Estimates from a network trained on simulations for possibly hypothetical materials (not calculations)

## CuNaK₄O₃ (Immm)
ML-HSE06 results
estimated band gap: 2.8 eV

## Au₁₆Pd₇Co₇ (P-6m2)
ML-r2SCAN results
B0: 164 GPa